Estimates, from a fitted model

Table. ML-estimated volume per atom [Å³].
Ag3Ru0.94Re0.06O4, 13.30
Rb6Nd4Mo3O18, 16.84
SbCu, 19.56
TmNi12B6, 9.97
NaTm2Cu3S5, 19.02
S4C14Cl3, 16.53
Ca3Zn2Si3H2O12, 11.45
K3Mo2BrO7, 19.01